# Neural-network predictions for known or invented materials

Q: What does ML-DFT-r2SCAN give for Zr₃N₂CuAl₃ [P6̄2m]?
A: The rms Fermi velocity ⟨v_F²⟩^(1/2) is 3.55 ×10⁵ m/s.

Task: estimate the ML-DFT-r2SCAN result for MgZn3 [Pmmn].
Answer: rms Fermi velocity ⟨v_F²⟩^(1/2) 11.8 ×10⁵ m/s

Q: What does ML-DFT-r2SCAN give for CaZn₂NiSi [P4̄2c]?
A: The rms Fermi velocity ⟨v_F²⟩^(1/2) is 6.04 ×10⁵ m/s.

Task: estimate the ML-DFT-r2SCAN result for CoNi₃Be₅ [P3m1].
Answer: rms Fermi velocity ⟨v_F²⟩^(1/2) 4.50 ×10⁵ m/s

Q: What does ML-DFT-r2SCAN give for MgZr2Sn [Cmcm]?
A: The rms Fermi velocity ⟨v_F²⟩^(1/2) is 3.45 ×10⁵ m/s.

Task: estimate the ML-DFT-r2SCAN result for Bi₆Zn₅In [Cmmm].
Answer: rms Fermi velocity ⟨v_F²⟩^(1/2) 9.8 ×10⁵ m/s

Q: What does ML-DFT-r2SCAN give for Ru₂SnSi [P4/mmm]?
A: The rms Fermi velocity ⟨v_F²⟩^(1/2) is 8.0 ×10⁵ m/s.

Q: What does ML-DFT-r2SCAN give for CrFe2In5 [Pbam]?
A: The rms Fermi velocity ⟨v_F²⟩^(1/2) is 3.78 ×10⁵ m/s.

Q: What does ML-r2SCAN+U+rVV10 give for MnPdSe₂F₄ [R3̄m]?
A: The rms Fermi velocity ⟨v_F²⟩^(1/2) is 4.50 ×10⁵ m/s.

Task: estimate the ML-DFT-r2SCAN result for Ba₂ScCuMo₃Ru₂ [P4/nmm].
Answer: rms Fermi velocity ⟨v_F²⟩^(1/2) 3.65 ×10⁵ m/s

Q: What does ML-DFT-r2SCAN give for Ra2ZnF7 [C2/c]?
A: The rms Fermi velocity ⟨v_F²⟩^(1/2) is 0.713 ×10⁵ m/s.

Q: What does ML-r2SCAN+U give for Ca3LaZr4O12 [I41/acd]?
A: The rms Fermi velocity ⟨v_F²⟩^(1/2) is 3.02 ×10⁵ m/s.

Task: estimate the ML-DFT-r2SCAN result for Pd12Cu3Si [P4/mmm].
Answer: rms Fermi velocity ⟨v_F²⟩^(1/2) 3.31 ×10⁵ m/s

Q: What does ML-DFT-r2SCAN give for Sc₃InN [Pnma]?
A: The rms Fermi velocity ⟨v_F²⟩^(1/2) is 2.73 ×10⁵ m/s.

Q: What does ML-DFT-r2SCAN give for Ca₂Au₃ [R3̄m]?
A: The rms Fermi velocity ⟨v_F²⟩^(1/2) is 7.08 ×10⁵ m/s.

Task: estimate the ML-DFT-r2SCAN result for LaAu₄In [F4̄3m].
Answer: rms Fermi velocity ⟨v_F²⟩^(1/2) 4.09 ×10⁵ m/s

Task: estimate the ML-DFT-r2SCAN result for InRh2 [Fd-3m].
Answer: rms Fermi velocity ⟨v_F²⟩^(1/2) 4.02 ×10⁵ m/s

Task: estimate the ML-DFT-r2SCAN result for TaTiAl₂Pt₃ [P4/mmm].
Answer: rms Fermi velocity ⟨v_F²⟩^(1/2) 5.36 ×10⁵ m/s

Task: estimate the ML-DFT-r2SCAN result for Ta3Cu2Al [P4/mmm].
Answer: rms Fermi velocity ⟨v_F²⟩^(1/2) 5.02 ×10⁵ m/s

Q: What does ML-DFT-r2SCAN give for Hf₂Zn₂Si₃Rh₂W [I4mm]?
A: The rms Fermi velocity ⟨v_F²⟩^(1/2) is 4.01 ×10⁵ m/s.

Q: What does ML-DFT-r2SCAN give for Mn₂Fe₆N₉H [Cmmm]?
A: The rms Fermi velocity ⟨v_F²⟩^(1/2) is 2.21 ×10⁵ m/s.

Task: estimate the ML-DFT-r2SCAN result for AgCo₂ [Fd3̄m].
Answer: rms Fermi velocity ⟨v_F²⟩^(1/2) 5.34 ×10⁵ m/s

Task: estimate the ML-DFT-r2SCAN result for NdV4Ag3Ge5 [P321].
Answer: rms Fermi velocity ⟨v_F²⟩^(1/2) 1.87 ×10⁵ m/s

Q: What does ML-DFT-r2SCAN give for Mo₄InGaC₂ [P6̄m2]?
A: The rms Fermi velocity ⟨v_F²⟩^(1/2) is 4.82 ×10⁵ m/s.

Task: estimate the ML-DFT-r2SCAN result for YZr₂Al₂In₃ [Amm2].
Answer: rms Fermi velocity ⟨v_F²⟩^(1/2) 4.65 ×10⁵ m/s

Q: What does ML-DFT-r2SCAN give for Sc₂ZnAs [P4/mmm]?
A: The rms Fermi velocity ⟨v_F²⟩^(1/2) is 4.22 ×10⁵ m/s.

Task: estimate the ML-DFT-r2SCAN result for P3Sn5 [P4/mmm].
Answer: rms Fermi velocity ⟨v_F²⟩^(1/2) 9.4 ×10⁵ m/s

Q: What does ML-DFT-r2SCAN give for Zr2AlAs [Amm2]?
A: The rms Fermi velocity ⟨v_F²⟩^(1/2) is 4.74 ×10⁵ m/s.

Q: What does ML-DFT-r2SCAN give for Y₃Cd₃FeRuC₈ [P3m1]?
A: The rms Fermi velocity ⟨v_F²⟩^(1/2) is 3.17 ×10⁵ m/s.

Task: estimate the ML-DFT-r2SCAN result for Sc₇Nb₂Ga₁₁Pt₄ [P6̄m2].
Answer: rms Fermi velocity ⟨v_F²⟩^(1/2) 2.87 ×10⁵ m/s

Task: estimate the ML-DFT-r2SCAN result for Co₂SnGePt₉ [P1].
Answer: rms Fermi velocity ⟨v_F²⟩^(1/2) 3.09 ×10⁵ m/s

Task: estimate the ML-DFT-r2SCAN result for PtSiSn [Immm].
Answer: rms Fermi velocity ⟨v_F²⟩^(1/2) 8.6 ×10⁵ m/s